Estimated by a model fitted to DFT

Compound	Space group	System	Theory	Migration barrier [eV]
zinc-blende InP	F-43m, cubic	Pt_i diffusion, 1+ charge state	ML-estimated r2SCAN	0.55
3C-SiC	F-43m, cubic	vacancy-assisted diffusion of substitutional cadmium on silicon sites, 1+ charge state	estimated HSE06	5.58
LiTaO3	R3c	Co migration by the interstitial mechanism, rhombohedral, charge 0	ML-predicted HSE06	0.74
LaAlO3	R-3c	Mo migration by the interstitial mechanism, rhombohedral, charge +2	ML-HSE06	1.62
orthorhombic Si2N2O	Cmc2_1, orthorhombic	Mg_i diffusion, neutral charge state	ML-estimated r2SCAN	0.66
Al2O3	R-3c	Ru migration by the interstitial mechanism, corundum, charge 0	ML-estimated r2SCAN	2.3
InGaZnO4	P2/m	As migration by the interstitial mechanism, ordered crystalline, charge +5	ML-estimated r2SCAN	2.04
wurtzite ZnO	P6_3mc, hexagonal	Ni_i diffusion, 1+ charge state	estimated r2SCAN	0.45
anatase TiO2	I4_1/amd, tetragonal	F_i diffusion, 1+ charge state	estimated HSE06	1.97
zinc-blende BAs	F-43m, cubic	vacancy-assisted diffusion of substitutional germanium on boron sites, 2+ charge state	surrogate r2SCAN	4.14
tetragonal SnO	P4/nmm, tetragonal	Ge_i diffusion, 2+ charge state	ML-predicted r2SCAN	0.98
wurtzite AlN	P6_3mc, hexagonal	interstitial vanadium diffusion, 3+ charge state	ML-estimated r2SCAN	2.01
bulk 2H-WS2	P6_3/mmc, hexagonal	Ga_i diffusion, 1+ charge state	ML-estimated HSE06	1.28
ordered zinc-blende In0.5Ga0.5As	P-4m2, tetragonal	Sn_i diffusion, neutral charge state	ML-estimated r2SCAN	0.69
β-Ga2O3	C2/m, monoclinic	Te_i diffusion, 6+ charge state	ML-r2SCAN	2.38
wurtzite GaN	P6_3mc, hexagonal	P_i diffusion, 1+ charge state	estimated r2SCAN	1.12
zinc-blende ZnTe	F-43m, cubic	vacancy-assisted diffusion of substitutional tin on zinc sites, neutral charge state	ML-predicted r2SCAN	1.5
fcc Cu	Fm-3m, cubic	vacancy-assisted diffusion of substitutional bismuth on copper sites	ML-estimated r2SCAN	0.9
zinc-blende AlAs	F-43m, cubic	vacancy-assisted diffusion of substitutional nitrogen on arsenic sites, 1- charge state	ML-r2SCAN	2.76
diamond-cubic Si	Fd-3m, cubic	Zr_i diffusion, neutral charge state	surrogate HSE06	2.24
bixbyite Sc2O3	Ia-3, cubic	vacancy-assisted diffusion of substitutional iron on scandium sites, 2+ charge state	surrogate r2SCAN	2.81
garnet Al5Y3O12	Ia-3d, cubic	I_i diffusion, 1- charge state	estimated r2SCAN	0.81
hexagonal La2O3	P-3m1, trigonal	Zr_i diffusion, 4+ charge state	ML-estimated HSE06	1.63
zinc-blende GaP	F-43m, cubic	vacancy-assisted diffusion of substitutional tungsten on gallium sites, neutral charge state	ML-predicted HSE06	2.49
bulk 2H-MoS2	P6_3/mmc, hexagonal	Ru_i diffusion, 2+ charge state	estimated r2SCAN	1.44
bcc Ta	Im-3m, cubic	vacancy-assisted diffusion of substitutional barium on tantalum sites	ML-r2SCAN	1.42
SiGe	F-43m	Pd migration by the interstitial mechanism, ordered zinc-blende, charge +2	estimated r2SCAN	0.6
bixbyite In2O3	Ia-3, cubic	vacancy-assisted diffusion of substitutional potassium on indium sites, 5- charge state	estimated r2SCAN	2.17
ordered ferroelectric Hf0.5Zr0.5O2	Pc, monoclinic	Si_i diffusion, 2- charge state	ML-HSE06	1.03
monoclinic HfO2	P2_1/c, monoclinic	Co_i diffusion, 3+ charge state	ML-estimated r2SCAN	3.73
rock-salt ZrN	Fm-3m, cubic	vacancy-assisted diffusion of substitutional ruthenium on nitrogen sites	ML-r2SCAN	4.08
GeO2	P42/mnm	P migration by the interstitial mechanism, rutile, charge -1	estimated r2SCAN	1.51